Calculated results with some random noise added

wurtzite AlN, Ga on Al's site next to a vacancy of N by approximate HSE06 (remark: at or just beyond a band edge in HSE06) => -2/-3 ionization level above the VBM 5.98 eV